Output of a DFT surrogate for possibly hypothetical materials.

Calculations on a neutral tellurium monovacancy in NaScTeS (space group F-43m, cubic) (Te-rich chemical potentials) with ML-r2SCAN+rVV10 yield a formation energy of 3.2 eV.
With ML-DFT (r2SCAN), we obtain for a neutral selenium monovacancy in Tl4Mn3Se2 (space group P-3m1, trigonal) (Se-rich chemical potentials) a formation energy of 2.9 eV.
With ML-r2SCAN+U, we obtain for a neutral oxygen monovacancy in Li4Ge9O20 (space group C2, monoclinic) (O-rich chemical potentials) a formation energy of 3.3 eV.
Calculations on a neutral oxygen monovacancy in Mg4VO5 (space group R-3m, rhombohedral) (O-rich chemical potentials) with ML-DFT (r2SCAN) yield a formation energy of 6.6 eV.
With ML-DFT (r2SCAN), we obtain for a neutral selenium monovacancy in Y3AlSe6 (space group Cmc21, orthorhombic) (Se-rich chemical potentials) a formation energy of 3.8 eV.
With ML-DFT (r2SCAN), we obtain for a neutral La vacancy in LaNiGaSn (space group P4/nmm) (La-rich) a formation energy of 3.7 eV.
With ML-DFT (r2SCAN), we obtain for a neutral molybdenum monovacancy in Sc6MoBi2 (space group P-62m, hexagonal) (Mo-rich chemical potentials) a formation energy of 1.3 eV.
With ML-DFT (r2SCAN), we obtain for a neutral selenium monovacancy in Pr6Nb10Si3Se7 (space group R3m, rhombohedral) (Se-rich chemical potentials) a formation energy of 4.5 eV.
With ML-DFT (r2SCAN), we obtain for a neutral oxygen monovacancy in titanium pyroarsenate (TiAs2O7) (space group C2, monoclinic) (O-rich chemical potentials) a formation energy of 1.9 eV.
Calculations on a neutral copper monovacancy in Cu2CdGeO4 (space group Pmn21, orthorhombic) (Cu-rich chemical potentials) with ML-DFT (r2SCAN) yield a formation energy of 0.2 eV.
Calculations on a neutral strontium monovacancy in Sr3AlN3 (space group P63/m, hexagonal) (Sr-rich chemical potentials) with ML-DFT (r2SCAN) yield a formation energy of 5.0 eV.
With ML-DFT (r2SCAN), we obtain for a neutral rhodium monovacancy in Rh3B (space group P-31m, trigonal) (Rh-rich chemical potentials) a formation energy of 1.4 eV.
With ML-DFT (r2SCAN), we obtain for a neutral sodium monovacancy in marcasite-type sodium superoxide (Na-rich chemical potentials) a formation energy of 3.2 eV.
Calculations on a neutral O vacancy in LiBa4U3O12 (space group Im-3m) (O-rich) with ML-r2SCAN+U yield a formation energy of 5.4 eV.
Calculations on a neutral In vacancy in La2In2S (space group R-3m) (In-rich) with ML-DFT (r2SCAN) yield a formation energy of 1.6 eV.
Calculations on a neutral Sn vacancy in Pd2HfSn (space group Fm-3m) (Sn-rich) with ML-DFT (r2SCAN) yield a formation energy of 1.9 eV.
Calculations on a neutral La vacancy in La7Co17Si8 (space group Cmce) (La-rich) with ML-DFT (r2SCAN) yield a formation energy of 2.3 eV.
With ML-DFT (r2SCAN), we obtain for a neutral O vacancy in KBe2(AlO3)F2 (space group R-3c) (O-rich) a formation energy of 7.5 eV.
Calculations on a neutral zinc monovacancy in MgCdZnAs2 (space group P42/nmc, tetragonal) (Zn-rich chemical potentials) with ML-r2SCAN+rVV10 yield a formation energy of 1.3 eV.
With ML-r2SCAN+rVV10, we obtain for a neutral sodium monovacancy in NaSnSbTe3 (space group P3m1, trigonal) (Na-rich chemical potentials) a formation energy of 1.7 eV.
Calculations on a neutral lithium monovacancy in Li3SbSe3 (space group Pna21, orthorhombic) (Li-rich chemical potentials) with ML-DFT (r2SCAN) yield a formation energy of 3.2 eV.
With ML-DFT (r2SCAN), we obtain for a neutral oxygen monovacancy in CaLaFeZrO6 (space group Pc, monoclinic) (O-rich chemical potentials) a formation energy of 5.1 eV.
Calculations on a neutral nitrogen monovacancy in CaRhPN (space group P4/nmm, tetragonal) (N-rich chemical potentials) with ML-DFT (r2SCAN) yield a formation energy of 2.1 eV.
Calculations on a neutral lithium monovacancy in Li4La3Au4 (space group Immm, orthorhombic) (Li-rich chemical potentials) with ML-DFT (r2SCAN) yield a formation energy of 0.8 eV.
With ML-r2SCAN+rVV10, we obtain for a neutral magnesium monovacancy in LaMg5Sb4 (space group P-3m1, trigonal) (Mg-rich chemical potentials) a formation energy of 0.2 eV.
With ML-r2SCAN+rVV10, we obtain for a neutral calcium monovacancy in ordered CaSe0.25S0.75 (space group Pm-3m, cubic) (Ca-rich chemical potentials) a formation energy of 7.6 eV.
Calculations on a neutral gallium monovacancy in LiHfPd4Ga2 (space group P4/mmm, tetragonal) (Ga-rich chemical potentials) with ML-DFT (r2SCAN) yield a formation energy of 2.2 eV.
Calculations on a neutral oxygen monovacancy in Sc2Ti6HfO9 (space group R3m, rhombohedral) (O-rich chemical potentials) with ML-DFT (r2SCAN) yield a formation energy of 5.8 eV.
Calculations on a neutral selenium monovacancy in Ga4SnSb2Se (space group I-42m, tetragonal) (Se-rich chemical potentials) with ML-DFT (r2SCAN) yield a formation energy of 3.4 eV.
Calculations on a neutral oxygen monovacancy in BaMg2Si2O7 (space group Cmcm, orthorhombic) (O-rich chemical potentials) with ML-DFT (r2SCAN) yield a formation energy of 5.9 eV.
Calculations on a neutral oxygen monovacancy in strontium orthophosphate (Sr3(PO4)2) (space group R-3m, rhombohedral) (O-rich chemical potentials) with ML-DFT (r2SCAN) yield a formation energy of 5.2 eV.
Calculations on a neutral gold monovacancy in Cu2Au6Al (space group Fmmm, orthorhombic) (Au-rich chemical potentials) with ML-DFT (r2SCAN) yield a formation energy of 0.5 eV.